{"formula": "titanium tantalum carbide (TiTaC)", "sg": "F-43m, cubic", "xc": "ML-r2SCAN", "ρ(300 K) [μΩ·cm]": 24.4}
{"formula": "intermetallic Tb2PdAl", "sg": "P21/m, monoclinic", "xc": "ML-r2SCAN", "ρ(300 K) [μΩ·cm]": 74}
{"formula": "lithium palladium arsenide (LiPd6As)", "sg": "I4/mmm, tetragonal", "xc": "ML-r2SCAN", "ρ(300 K) [μΩ·cm]": 10.9}
{"formula": "SSc8SiTe5Zn", "sg": "C2/m, monoclinic", "xc": "ML-r2SCAN", "ρ(300 K) [μΩ·cm]": 52}
{"formula": "intermetallic RhNb3", "sg": "Pm-3m, cubic", "xc": "ML-r2SCAN", "ρ(300 K) [μΩ·cm]": 26.3}
{"formula": "SeGe4", "sg": "Ccce", "xc": "ML-r2SCAN", "ρ(300 K) [μΩ·cm]": 50}
{"formula": "K2Cu6P5", "sg": "I4/mmm", "xc": "ML-r2SCAN", "ρ(300 K) [μΩ·cm]": 26.9}
{"formula": "Sr2NbO4", "sg": "I4/mmm", "xc": "ML-r2SCAN", "ρ(300 K) [μΩ·cm]": 43.0}
{"formula": "hafnium tantalum carbide (Hf2TaC3)", "sg": "F-43m, cubic", "xc": "ML-r2SCAN", "ρ(300 K) [μΩ·cm]": 19.9}
{"formula": "ordered Hf1.5Ti1.5Al", "sg": "Pmmm, orthorhombic", "xc": "ML-r2SCAN", "ρ(300 K) [μΩ·cm]": 73}
{"formula": "intermetallic ScMnIn5", "sg": "P4/mmm, tetragonal", "xc": "ML-r2SCAN", "ρ(300 K) [μΩ·cm]": 28.0}
{"formula": "Hf6PPdSbSc", "sg": "R3m, rhombohedral", "xc": "ML-r2SCAN", "ρ(300 K) [μΩ·cm]": 102}